Calculated results with some random noise added

Compound; Space group; Case; Method; Remark; Result
monoclinic HfO2; -; Sr_Hf-H_i complex; approximate HSE06; "the host may rearrange around Sr_Hf–H_i(+1); the host may rearrange around Sr_Hf(0)"; energy gain upon Sr_Hf(0) + H_i(+1) → Sr_Hf–H_i(+1) 0.23 eV
β-Ga2O3; C2/m; C_O-Mg_Ga pair; approximate HSE06; -; binding energy for all-neutral constituents 1.04 eV